Estimated by a model fitted to DFT

With ML-estimated r²SCAN+rVV10, we obtain for AlB2-type YSi2(10-11) deposited on hexagonal WN(10-10) a work of separation of 1.38 J/m².